| formula | space group | theory | ordinary-ray index of refraction at a wavelength of 589 nm |
|---|---|---|---|
| hexagonal Mg2Ca2LiP3 | P63/mmc | ML-r2SCAN shifted to the HSE06 gap | 2.9 |